Compound, Symmetry, Theory, Remark, Result
PtFe2Ti3GdLiO12, P-1, "ML-r2SCAN+U, with HSE06's ε∞", -, static dielectric constant κ 29.9
film of Ho0.9Ge0.1O1.55 on GaN, -, ML-r2SCAN with hybrid band edges, a learned potential made the glass; this method failed a lab check; 4f levels left out, CBO (Ho0.9Ge0.1O1.55 relative to GaN) 1.36 eV